According to ML-r2SCAN+rVV10, bismuth telluride (0001)/barium molybdate (101) (remark: this method failed a lab check) has a work of separation of 0.23 J/m². At the ML-r2SCAN+rVV10 level, manganese aluminum (001)/silicon carbide (110) (F-43m) (remark: this method failed a lab check) shows a work of separation of 3.40 J/m². At the ML-r2SCAN+rVV10 level, tantalum phosphide (101)/CaNb2O4(010) (remark: this method failed a lab check) shows a work of separation of 1.27 J/m². According to ML-r2SCAN+rVV10, C2/c BiO2(100) on P63/mmc Al5C3N(0001) (remark: this method failed a lab check) has a work of separation of 0.95 J/m². At the ML-r2SCAN+rVV10 level, aluminum(100)/scandium tantalate (110) (remark: this method failed a lab check) shows a work of separation of 0.86 J/m². According to ML-r2SCAN+rVV10, magnesium(0001)/molybdenum diselenide (0001), coincidence cell 2 (remark: this method failed a lab check) has a work of separation of 0.46 J/m². At the ML-r2SCAN+rVV10 level, CaAgP(10-10)/AlTi4N3(0001) (remark: this method failed a lab check) shows a work of separation of 3.40 J/m². At the ML-r2SCAN+rVV10 level, ThNi2(10-10)/Sr3GeO(010) (remark: this method failed a lab check) shows a work of separation of 2.05 J/m².